Machine-learning estimates, not calculations

Formula  Method  Remark  Work of separation [J/m²]
TaN(11-20) [P-62m]/NiSi2(110) [Fm-3m]  ML-r2SCAN+rVV10  -  1.57
Ca4Bi2O(001) [I4/mmm]/SiO2(001) [P41212]  ML-r2SCAN+rVV10  -  2.01
P63/mmc CuS(0001) on Pnma SrRuO3(100)  ML-r2SCAN+rVV10  -  1.54
Ni3Si(111) [Pm-3m]/TiSi2(010) [Fddd]  ML-r2SCAN+rVV10  -  3.66
TiSe2(0001) [P-3m1]/MoSi2(101) [I4/mmm]  ML-r2SCAN+rVV10  -  0.91
CuTe(001) [Pmmn]/SrMg(100) [Pm-3m]  ML-r2SCAN+rVV10  -  1.62
interface between K(110) and ZrO2(110) (polar orthorhombic hafnia structure)  ML-r2SCAN+rVV10  this method failed a lab check: a work of adhesion's change between two substrates  0.61
C2/c GdNbO4(010) on Fdd2 Sr3P4(010)  ML-r2SCAN+rVV10  -  0.88